Neural-network predictions for possibly hypothetical materials (not simulated directly).

AgCd$_2$GaS$_4$ [Cm, no. 8] / ML-r2SCAN / elastic constant (C33): 86 GPa
Mn8Cr4Pd6C3N3 [Pmm2] / ML-r2SCAN / elastic constant (C33): 271 GPa
CuAgPd10Pt4 [P3m1] / ML-r2SCAN / elastic constant (C33): 295 GPa
K$_3$Cr(PO$_4$)$_2$ [C2/m, no. 12] / ML-r2SCAN+U / elastic constant (C33): 133 GPa
Li5Al2Ga3Cu10Se20 [I4/mmm] / ML-r2SCAN / elastic constant (C33): 75 GPa
Ru$_2$PdIn [R$\bar{3}$m, no. 166] / ML-r2SCAN / elastic constant (C33): 319 GPa
ScLa$_4$Fe [C2/m, no. 12] / ML-r2SCAN / elastic constant (C33): 45 GPa
NbNi$_7$Se$_{28}$O$_4$ [P$\bar{1}$, no. 2] / ML-r2SCAN+rVV10 / elastic constant (C33): 58 GPa
La$_2$IrCu [Amm2, no. 38] / ML-r2SCAN / elastic constant (C33): 89 GPa
NdVO3 [P-1] / ML-r2SCAN+U / elastic constant (C33): 286 GPa
Fe$_2$AgAu$_2$Ga$_2$ [C2/m, no. 12] / ML-r2SCAN / elastic constant (C33): 169 GPa
Sr2RhZn3Sn4 [P-4m2] / ML-r2SCAN / elastic constant (C33): 95 GPa
C14Li20MnP4O12Zn [P-1] / ML-r2SCAN+rVV10 / elastic constant (C33): 116 GPa
Ba2SnGeS4 [P2/m] / ML-r2SCAN+rVV10 / elastic constant (C33): 83 GPa
W$_{10}$Si$_{17}$ [Imm2, no. 44] / ML-r2SCAN / elastic constant (C33): 500 GPa
BiCrSnSe$_3$ [Cmcm, no. 63] / ML-r2SCAN / elastic constant (C33): 84 GPa